* monoclinic As6Ge2In3La3Pb6 in #11: ML-DFT-HSE06 predicted E_gap 0.00 eV
* InxGa1−xAs (x = 0.3125)/InxGa1−xP (x = 0.375) heterojunction (substrate: In0.277Al0.723As(110)): ML-HSE06 + SOC (remark: this method failed a lab check) ΔE_c (In0.375Ga0.625P relative to In0.3125Ga0.6875As) 0.34 eV
* trigonal scandium(III) oxide (Sc2O3) in #152, (01-11) slab, from the bulk band edges: ML-DFT-r2SCAN E_vac − E_VBM 6.63 eV
* BiScSiO5 in C2/c: ML-DFT-r2SCAN predicted E_gap 3.34 eV
* AlSb/ZnSe1−xTex (x = 0.6875) heterojunction (substrate: InAs0.8125P0.1875(001)): ML-HSE06 + SOC (remark: this method failed a lab check) ΔE_c (ZnSe0.3125Te0.6875 relative to AlSb) -0.25 eV
* VPt on InAs(001): ML-r2SCAN with HSE06 band edges (remark: this method failed a lab check) n-type barrier height -0.28 eV
* melt-quenched amorphous Si30.1Ca4.9O65: ML-r2SCAN+rVV10 (remark: a learned potential made the glass) Young modulus 66 GPa
* Ca5Si3/c-BN(001) interface: ML-r2SCAN with HSE06 band edges (remark: this method failed a lab check) n-type barrier height 3.26 eV